At the ML-GGA-PBEsol level, Mn2MoTe4 (space group Immm) shows a resistivity ρ at 300 K of 126 μΩ·cm.
According to an ML model of a dielectric-dependent hybrid + SOC, β-In0.5Ga1.5O3/β-Ga2O3 on β-Ga2O3(−201) (remark: this method failed a lab check) has a valence band step from the second layer to the first layer of 0.31 eV.
According to ML-r²SCAN+U, a neutral Bi-site vacancy (V(Bi)) in Bi14O24S (space group Cm) (Bi-rich) has a formation energy of 4.92 eV.
According to ML-HSE06 + SOC, the ZnCdSe (37.5% Zn)/InAlP (75% In) heterojunction on In0.5Al0.5As(001) (remark: this method failed a lab check) has a valence band step from the second layer to the first layer of -0.29 eV.